Surrogate-model predictions for real and hypothetical materials (not calculations):

When Ru2IClO2F2 [Cc] is calculated with ML-r2SCAN+rVV10, the predicted min. direct gap (incl. SOC) is 0.65 eV.
We ran ML-r2SCAN+U on ZnSc2V2O8 [C2] and found that its hydrostatic bulk modulus is 132 GPa.